Estimates for ideal, clean interfaces

## CuPd(110) on a Si$_{3}$N$_{4}$(0001) (α-silicon nitride structure) substrate
ML-predicted r2SCAN+rVV10 results
remark: this method failed its lab check
separation work: 1.71 J m⁻²

## SnSe(010) [Cmcm] grown on RbBr(100)
ML-predicted r2SCAN+rVV10 results
ideal work of separation (W$_{sep}$): 0.25 J m⁻²

## YbIn(110) grown on YPtSb(110)
ML-predicted r2SCAN+rVV10 results
remark: this method failed a lab check: work of separation
ideal work of separation (W$_{sep}$): 1.99 J m⁻²

## YB$_{6}$(111) grown on Co$_{2}$MnSn(100)
ML-predicted r2SCAN+rVV10 results
ideal work of separation (W$_{sep}$): 3.32 J m⁻²